Machine-learning estimates, not calculations

β-Ga2O3, F on O's site next to Re on Ga's site by ML-HSE06 => stabilization energy of the pair in F_O(+1) + Re_Ga(+3) → F_O–Re_Ga(+4) -1.36 eV
4H-SiC, In_C-F_i pair by surrogate HSE06 => Fermi-level-dependent binding energy at the valence band's top 1 eV
MgO [Fm-3m], Na_Mg-Sn_Mg pair by estimated HSE06 => binding energy when E_F lies at the valence band's top 0.6 eV
diamond cubic Si [Fd-3m], interstitial Cl atom adjacent to I occupying one Si site by estimated HSE06 => defect-pair binding energy for I_Si(0) + Cl_i(+1) → I_Si–Cl_i(+1) 1.14 eV
crystalline InGaZnO4, with Ga and Zn ordered in rows, P atom occupying a Ga site next to interstitial Fe by ML-predicted HSE06 => binding energy (positive if they attract) (P_Ga(+2) + Fe_i(+3) → P_Ga–Fe_i(+5)) -1.48 eV
ferroelectric orthorhombic HfO2, first-neighbour pair formed by B on the Hf sublattice and Mg substituting for Hf by surrogate HSE06 => reaction energy gain for B_Hf(0) + Mg_Hf(0) → B_Hf–Mg_Hf(0) 1.63 eV
zinc-blende AlAs, N at an interstitial site and Br substituting for As side by side by surrogate HSE06 => charge-conserving binding energy for Br_As(0) + N_i(-1) → Br_As–N_i(-1) 0.61 eV
2H-WSe2, nearest-neighbor pair of Mo at a W site and Ba at a W site by ML-predicted HSE06 => binding energy (positive if they attract) (Fermi level at the conduction band's bottom) -0.09 eV
monoclinic ZrO2, Te occupying one O site next to Si on the Zr sublattice by surrogate HSE06 => binding energy (positive if they attract) (Si_Zr(-2) + Te_O(0) → Si_Zr–Te_O(-2)) 1.43 eV
wurtzite GaN [P63mc], C_Ga-F_N pair by ML-predicted HSE06 => fixed-charge binding energy for C_Ga(+1) + F_N(0) → C_Ga–F_N(+1) 2.09 eV
germanium, Te on Ge's site next to interstitial O by surrogate HSE06 => binding energy (Fermi level at mid-gap) 0.11 eV
beta-Si3N4 [P63/m], P on Si's site next to Sr on Si's site by ML-estimated HSE06 => complex binding energy for total charge -3 -0.02 eV